Rough figures, taken from calculations and perturbed at random

* ZnO, Ni interstitial migration, q = +2, unpaired electrons: 2: approximate DFT-r2SCAN migration energy in the (0 0 1) plane 1.11 eV
* zinc-blende GaAs (F-43m), Cu on Ga's site next to Ga on As's site: approximate DFT-HSE06 (remark: Cu_Ga–Ga_As can rearrange into a lower defect) association energy ((Cu$_\text{Ga}$–Ga$_\text{As}$)′′ formed from Cu$_\text{Ga}$′ + Ga$_\text{As}$′, > 0 is attractive) 0.85 eV
* β-Ga$_{2}$O$_{3}$, Si$_\text{Ga}$-Li$_\text{Ga}$ associate: approximate DFT-HSE06 trap level E$_{t}$ − E$_{v}$ (0/−1) 1.19 eV
* AlN, Hf$_\text{Al}$-C$_\text{N}$ associate: approximate DFT-HSE06 trap level E$_{t}$ − E$_{v}$ (0/−1) 5.93 eV
* monoclinic HfO$_{2}$ (No. 14), Ta$_\text{Hf}$-In$_\text{Hf}$ associate: approximate DFT-HSE06 trap level E$_{t}$ − E$_{v}$ (−1/−2) 5.25 eV
* diamond-cubic Ge (Fd-3m), Ga on Ge's site next to interstitial H: approximate DFT-HSE06 association energy (E$_{F}$ at the VBM, > 0 is attractive) 1.02 eV
* zircon-type ZrSiO$_{4}$ (No. 141), Mn interstitial migration, q = 0, unpaired electrons: 3: approximate DFT-HSE06 migration barrier height along [0 0 1] 0.45 eV
* 2H-MoS$_{2}$ (No. 194), v$_\text{S}$-F$_\text{S}$ associate: approximate DFT-HSE06 association energy ((F$_\text{S}$–v$_\text{S}$)′ formed from F$_\text{S}^{×}$ + v$_\text{S}$′, > 0 is attractive) 0.03 eV
* beta-Si$_{3}$N$_{4}$ (No. 176), Ge$_\text{Si}$-Al$_\text{Si}$ associate: approximate DFT-HSE06 trap level E$_{t}$ − E$_{v}$ (0/−1) 0.92 eV
* rhombohedral AlLaO$_{3}$, Sr$_\text{La}$-Ca$_\text{La}$ associate: approximate DFT-HSE06 trap level E$_{t}$ − E$_{v}$ (0/−1) -0.24 eV
* cuprite Cu$_{2}$O (No. 224), As interstitial migration, q = -1: approximate DFT-r2SCAN (remark: The lowest form's or the saddle's largest moves, in the smaller cell and then in HSE06, add up to over 0.8 Å, so HSE06's value is less sure) E$_{mig}$ for 3D diffusion 1.06 eV
* cubic Y2O3 (Ia-3), Si on Y's site next to interstitial O: approximate DFT-HSE06 trap level E$_{t}$ − E$_{v}$ (+1/−1) 1.83 eV
* ordered Hf$_{0.5}$Zr$_{0.5}$O$_{2}$ (No. 7), W$_\text{Hf}$-Mg$_\text{Hf}$ associate, ordered alloy phase: approximate DFT-HSE06 (remark: the host may rearrange around Mg_Hf(0)) association energy (neutral defects, > 0 is attractive) 5.27 eV
* sapphire (Al$_{2}$O$_{3}$), Ti$_\text{Al}$-C$_\text{O}$ associate: approximate DFT-HSE06 association energy ((C$_\text{O}$–Ti$_\text{Al}$)′′ formed from C$_\text{O}$′′ + Ti$_\text{Al}^{×}$, > 0 is attractive) 0.72 eV
* BN (F-43m), B vacancy: approximate DFT-HSE06 trap level E$_{t}$ − E$_{v}$ (0/−1) 1.93 eV
* GaN, Li$_\text{Ga}$-Fe$_\text{Ga}$ associate: approximate DFT-HSE06 association energy (neutral defects, > 0 is attractive) -0.16 eV
* ZnTe, H$_\text{i}$ center: approximate DFT-HSE06 trap level E$_{t}$ − E$_{v}$ (+1/−1) 1.39 eV
* diamond cubic Si (Fd-3m), Al on Si's site next to P on Si's site: approximate DFT-HSE06 association energy (E$_{F}$ at the CBM, > 0 is attractive) 0.71 eV
* zircon-type HfSiO$_{4}$ (No. 141), C–vacancy pair moving on the O sublattice, q = 0: approximate DFT-r2SCAN (remark: In r2SCAN a form with the empty site further from the guest, or the host further rearranged, lies up to 0.8 eV below the lowest compact form) migration barrier height along [1 0 0] 1.89 eV
* Rh (Fm-3m), Au migration by the vacancy mechanism, fcc, on Rh's site, paired with a vacancy of Rh: approximate DFT-r2SCAN E$_{mig}$ for 3D diffusion 1.78 eV
* fluorite-type CaF$_{2}$ (No. 225), K interstitial migration, q = +1: approximate DFT-HSE06 E$_{mig}$ for 3D diffusion 2.28 eV
* bixbyite Sc$_{2}$O$_{3}$, Zr$_\text{Sc}$-F$_\text{O}$ associate: approximate DFT-HSE06 association energy ((F$_\text{O}$–Zr$_\text{Sc}$)$^{×}$ formed from F$_\text{O}^{•}$ + Zr$_\text{Sc}$′, > 0 is attractive) 0.25 eV
* GeO2 (P42/mnm), Zr migration by the vacancy mechanism, rutile, on Ge's site, paired with a vacancy of Ge, charge -4: approximate DFT-HSE06 migration barrier height along [1 1 0] 2.98 eV
* 4H-SiC, substitutional vanadium impurity at the Si site complexed with a C-on-Si antisite: approximate DFT-HSE06 association energy ((C$_\text{Si}$–vanadium$_\text{Si}$)′ formed from C$_\text{Si}^{×}$ + vanadium$_\text{Si}$′, > 0 is attractive) 0.08 eV
* MgO, Ga$_\text{Mg}$-Al$_\text{Mg}$ associate: approximate DFT-HSE06 trap level E$_{t}$ − E$_{v}$ (+2/0) 4.78 eV
* alpha-quartz SiO2 (P3221), As on Si's site next to interstitial O: approximate DFT-HSE06 association energy ((As$_\text{Si}$–O$_\text{i}$)′ formed from As$_\text{Si}^{×}$ + O$_\text{i}$′, > 0 is attractive) 3.8 eV
* zincblende Si$_{0.5}$Ge$_{0.5}$, Sb$_\text{Si}$-B$_\text{Si}$ associate, ordered alloy phase: approximate DFT-HSE06 (remark: B_Si(-1) can rearrange into a lower defect) association energy (E$_{F}$ at the CBM, > 0 is attractive) 0.2 eV
* sinoite (Si$_{2}$N$_{2}$O), H$_\text{i}$-v$_\text{O}$ associate: approximate DFT-HSE06 (remark: v_O–H_i(+3) is lower with its parts further apart) association energy ((v$_\text{O}$–H$_\text{i}$)$^{•••}$ formed from v$_\text{O}^{••}$ + H$_\text{i}^{•}$, > 0 is attractive) -1.74 eV
* hexagonal La2O3 (P-3m1), N on O's site next to Zr on La's site: approximate DFT-HSE06 trap level E$_{t}$ − E$_{v}$ (0/−2) 4.8 eV
* m-ZrO$_{2}$, Y$_\text{Zr}$-Nb$_\text{Zr}$ associate: approximate DFT-HSE06 association energy ((Nb$_\text{Zr}$–Y$_\text{Zr}$)′′ formed from Nb$_\text{Zr}$′ + Y$_\text{Zr}$′, > 0 is attractive) -0.37 eV
* ZnGaInO$_{4}$ (No. 10), v$_\text{In}$-Al$_\text{Zn}$ associate, ordered alloy phase: approximate DFT-HSE06 (remark: Al_Zn–v_In can rearrange into a lower defect) trap level E$_{t}$ − E$_{v}$ (−1/−2) 0.93 eV
* cubic diamond (C), Si$_\text{C}$-Mg$_\text{C}$ associate: approximate DFT-HSE06 association energy (E$_{F}$ at the CBM, > 0 is attractive) -1.64 eV